Machine-learning estimates, not calculations

[ML-estimated HSE06] β-Ga2O3 (C2/m), Ag_Ga-Ge_Ga complex (remark: shallow levels aren't counted): transition level above valence band (0/-1) = 1.58 eV